Rough figures, taken from calculations and perturbed at random

A complex of substitutional Mg on the Hf sublattice and Sr at a Hf site in polar orthorhombic HfO2 was studied in approximate HSE06 (remark: the host may rearrange around Mg_Hf–Sr_Hf(0); the host may rearrange around Mg_Hf–Sr_Hf(-2)), where its ε(0/-2) above the valence band maximum equals 0.96 eV.
O at an As site paired with a Te_As substitution in zinc-blende GaAs (F-43m) was studied in approximate HSE06 (remark: the host may rearrange around O_As–Te_As(0)), where its thermodynamic +2/0 level above the valence band equals 0.61 eV.
Substitutional Ti on the Si site immediately neighbouring substitutional P on the Si site in β-Si3N4 was studied in approximate HSE06 (remark: some electrons of P_Si–Ti_Si(-3) may be the host's own), where its -2/-3 ionization level above the VBM equals 5.16 eV.
The H interstitial adjacent to As at a site normally held by B in zinc-blende BAs was studied in approximate HSE06, where its transition level above valence band (+1/0) equals 1.49 eV.
A P atom occupying a Si site beside As in place of one Si atom in α-quartz SiO2 was studied in approximate HSE06 (remark: the host may rearrange around As_Si–P_Si(0); the host may rearrange around As_Si–P_Si(-2)), where its ε(0/-2) referenced to the valence band edge equals 6.46 eV.
A complex of Pt occupying one Si site and an interstitial O atom at nearest-neighbour separation in silicon was studied in approximate HSE06, where its transition level above valence band (+1/0) equals -0.08 eV.
Within approximate HSE06, a single Mg atom replacing Al next to an interstitial H atom in θ-Al2O3 is found to have a position of the +1/0 level above the VBM of 0.03 eV.
Within approximate HSE06, Zr at a site normally held by Al and a single O atom replacing N side by side in wurtzite AlN is found to have a position of the -1/-2 level above the VBM of 5.46 eV.
Li on Mg's site next to Sc on Mg's site in MgO (Fm-3m) was studied in approximate HSE06 (remark: at or just beyond a band edge in HSE06), where its transition level for 0/-1 relative to the VBM equals 6.59 eV.
Within approximate HSE06, a vacant indium site in zinc-blende InP (remark: v_In(0) can rearrange into a lower defect; the host may rearrange around v_In(0); v_In can rearrange into a lower defect) is found to have a (0/-1) level measured from the valence band maximum of 0.72 eV.
The 1NN complex of Y occupying one Zr site with the Al-on-Zr substitution in monoclinic ZrO2 (P21/c) was studied in approximate HSE06 (remark: the host may rearrange around Al_Zr–Y_Zr(0)), where its 0/-2 thermodynamic level (from VBM) equals 2.01 eV.
Within approximate HSE06, the C_Si-C_Si pair in 4H-SiC (P63mc) is found to have a location of ε(+1/0) above the valence band edge of 0.2 eV.